Learned estimates of DFT results for real and hypothetical materials:

Ca7Bi8O20 (C2), neutral Bi vacancy, Bi-rich by ML-r2SCAN meta-GGA => defect formation energy 2.82 eV
RuMgCuO₄ (Imma, orthorhombic) by ML-r2SCAN meta-GGA => hole effective mass 2.27 m_0